ML WSSe (Se side down) supported on Ni (110) | ML-r2SCAN+rVV10 with HSE06 band edges (remark: this method failed a lab check) | electron barrier 0.93 eV
Cu (110) on top of MnSb (10-10) | ML-r2SCAN+rVV10 (remark: this method failed a lab check) | work of separation 2.03 J/m²
glassy Ge–Sb–Se–S (15 at.% Ge, 9 at.% Sb, 42 at.% Se and 34 at.% S) | ML-r2SCAN with HSE06's shift (remark: a learned potential made the glass; this method failed a lab check) | estimated Tauc gap 1.85 eV
TbCa2Pd (space group Pnma, orthorhombic), (021) face | ML-GGA-PBEsol | surface energy 0.76 J/m2
Hf2Ge2AsP2O15 (space group P-1, triclinic) | ML-HSE | estimated band gap 4.80 eV
KCl (100) on top of Nb3Sn (100) | ML-r2SCAN+rVV10 (remark: this method failed a lab check) | work of separation 0.63 J/m²
NaMnInF6 (space group P-1, triclinic) | ML-r2SCAN+U | hole mass 11.7 m_e
amorphous Fe52Hf25Nb23 oxide | ML-r2SCAN+rVV10 (remark: a learned potential made the glass) | density 6.23 g/cm³
SrNbZnNi5 (space group I4/m, tetragonal), V_Zn^{0}, Zn-rich | ML-r²SCAN | formation energy 2.07 eV
La3CdAlSe7 (space group P63, hexagonal), C_i, in the growth that favours it most | ML-r2SCAN with HSE06 band edges (remark: further charges may be stable) | formation energy with Fermi level in mid gap 4.01 eV
La (space group I-43m), dilute Ga solute | ML-r²SCAN | heat of solution from its element -0.92 eV
BaSe4Te2 (space group Pnma, orthorhombic), (010) face, from the bulk band edges | ML-HSE | ionization potential 5.23 eV
Na3NiTc2O9 (space group P-3m1, trigonal) | ML-r2SCAN+U | estimated band gap 0.00 eV
V4Cu5 (space group I4/mmm, tetragonal), (112) face | ML-r²SCAN | work function 4.07 eV
Hf5ZnTe3 (space group P63/mcm, hexagonal), (10-10) face | ML-RPBE | adsorption energy of C by RPBE 1.54 eV
TaZn2Ga (space group P4/mmm, tetragonal), (001) face | ML-r2SCAN+rVV10 | work function 4.29 eV
Mn2P2S7 (space group C2, monoclinic) | ML-r2SCAN and r2SCAN+rVV10 | static dielectric constant 8.7
ZrO2 with a Zr3Hf overlayer, with 4.5 interfacial O atoms per nm² | ML-r²SCAN (remark: a learned potential made the glass; this method failed a lab check) | effective work function 3.57 eV
Dy2SbTe (space group Pmmn, orthorhombic), (102) face | ML-r²SCAN | surface energy 0.61 J/m2
Sr2YGaTe5 (space group Cmc21, orthorhombic), (021) face, from the bulk band edges | ML-r²SCAN | ionization potential 5.32 eV
Cs3YBiSb (space group Pbcm) | ML-r2SCAN+rVV10 (remark: without LO-TO splitting) | highest zone-center phonon 183 cm-1
NaCaI2 (space group I-42d, tetragonal), In_I | an ML model of the study of a defect (r2SCAN, against HSE06's band edges) (remark: further charges may be stable) | defect's formation energy in mid-gap, under the growth that favours it 1.50 eV
P3O6F3 (space group R3m) | ML-HSE | estimated band gap 7.82 eV
glassy Ge–As–Se (32 at.% Ge, 7 at.% As and 61 at.% Se) | ML-HSE (remark: a learned potential made the glass) | estimated gap without tail states 2.11 eV
La4Ho9AlCu2S22 (space group I222) | ML-r2SCAN+U (remark: 4f levels left out) | estimated band gap 1.59 eV
amorphous Si13Se63Te24 | ML-HSE (remark: a learned potential made the glass) | estimated gap without tail states 1.88 eV
La3Y9Bi2Te3O30 (space group Pm, monoclinic) | ML-r²SCAN | electron effective mass 1.16 m_e
glassy Ag–Sb–Se (5 at.% Ag, 38 at.% Sb and 57 at.% Se) | ML-r2SCAN with HSE06's shift (remark: a learned potential made the glass; this method failed a lab check) | estimated Tauc gap 1.29 eV
ZrO2 with a crystalline Ru3Pt overlayer, with 4.5 interfacial O atoms per nm² | ML-r²SCAN (remark: a learned potential made the glass; this method failed a lab check) | effective work function 5.29 eV
PbSn2TeSe2 (space group Pnma, orthorhombic), at 300 K | ML-r2SCAN+rVV10 | isotopically pure lattice thermal conductivity 0.82 W/(m K)
glassy boron phosphorus oxide (P/(B+P) = 0.35) | ML-r2SCAN with HSE06's shift (remark: a learned potential made the glass; this method failed a lab check) | estimated Tauc gap 7.63 eV
La2Hg5Al3 (space group Cmmm, orthorhombic), (061) face | ML-r²SCAN | work function 3.82 eV